Machine-learning estimates, not calculations

crystal; symmetry; system; theory; result
SiC; P63mc; W_C + V_C complex carrying total charge +1, 4H; ML-estimated r2SCAN; migration energy 4.74 eV
InP; -; S_int(+1), zinc-blende; surrogate HSE06; migration energy 1.19 eV
CdTe; -; Pt in interstitial configuration in the +1 charge state, zinc-blende; ML-estimated r2SCAN; migration barrier 0.42 eV